Formula & Space group & Case & Method & Result \\
\hline
CrNa2O4(10-11) surface & R-3, #148 & from the bulk band edges & ML-HSE & ionization energy 7.4 eV \\
Ca2H12MgN6(0001) surface & R-3, #148 & - & ML-r²SCAN & surface energy 0.1 J/m2 \\